Machine-learning estimates, not calculations

NbRh₃(111) (Pm-3m) on a TiSe₂(0001) (P-3m1) substrate
functional: surrogate r2SCAN+rVV10
work of separation: 1.8 J/m²